Estimates, from a fitted model

# ML-estimated band gap [eV]
Mg0.47Sn0.53O is 2.56
Al0.2Ga0.8S is 2.67
Cd0.196Zn0.004In2.4Ag0.4Se4 is 1.25
NaCs2PO4 is 5.92
In3SbAs2 is 0.15
Ho1.5Al0.5O3 is 6.13
RbMn3V2I3O19 is 1.78
LiGdO4Si is 7.04
InAs0.45P0.55 is 0.90
Er3PrS6 is 2.29
CdTl2SiS4 is 2.51
In2Cd2S5 is 2.50
Al0.67CuSb0.33Se2 is 1.62
Hg2CdAl2Na2Te7 is 1.53
CsGa3Cl9 is 5.57
rhodium tribromide (P6_3/m) is 1.51
Fe3GeAs3Se11 is 0.84
In1.3Cu0.51Se2.49 is 1.01
CuCeGe0.99Sn0.01S4 is 2.13
GeCuCr3Se7 (P6_3) is 0.83
ErCsO2 is 4.74
AgAs4NdO12 is 3.58
AlBe3O4Cl is 8.00
Pr2SeS2 is 2.45
Ca0.2Cd0.8F2 is 7.07
ScCu3Te0.9Se2.1 is 0.36
Sr2CrO5 (C2/m) is 1.80
ZnNa2Si2S6 is 3.72
In3PrS3Se3 is 1.01
HgIF is 2.68
Zr2CrAgSe6 is 0.56
Zn3Rb2Se4 (P2/c) is 3.01